1. (100) Na$_2$AuCuSn$_2$ surface [P2$_1$/c]: ML-RPBE E$_{ads}$ of OH (RPBE) -0.44 eV